Approximate values from a learned model for materials that may not exist (not simulated directly)

Within ML-r2SCAN meta-GGA, O2Ir4InSn3 in P-4m2, #115 is found to have a reflectance (550 nm) of 45.4 %. PdCo2La4 in I-42d, #122 was studied in ML-r2SCAN meta-GGA, where its isochoric specific heat at 298 K equals 0.222 J/(g K). Within ML-r²SCAN+rVV10 shifted to the HSE06 gap, InMgKAs2 in C2/m, #12 is found to have a birefringence at long wavelengths of 0.263. Within ML-r2SCAN meta-GGA, AlW3Ga4 in Pmmm, #47 is found to have a cohesive energy with spin-orbit coupling of 4.55 eV/atom. Within ML-r²SCAN and r²SCAN+rVV10, K2SiPb in P6_3mc, #186 is found to have a refractive index of 3.22. Within ML-r²SCAN+U, Sn3Mn10O16 in R-3m, #166 (at T = 300 K) is found to have a lattice thermal conductivity in 100 nm grains of 3.44 W/(m K). Within ML-r2SCAN meta-GGA, ScLaSr3N4 in P-1, #2 (at T = 300 K) is found to have an isochoric heat capacity of 1.83 MJ/(m³ K). Within ML-r²SCAN shifted to the HSE06 gap, Zn4Ca2OF10 in I4_1/amd, #141 is found to have a birefringence at 589 nm of 0.0072.